1. PbZr₀.₂₅Ti₀.₇₅O₃/PbSnO₃, pseudomorphic on K₀.₅Ag₀.₅Ta₀.₇₅Sb₀.₂₅O₃(001): an ML model of a dielectric-dependent hybrid + SOC (remark: this method failed a lab check) hole barrier from the first layer into the second 0.46 eV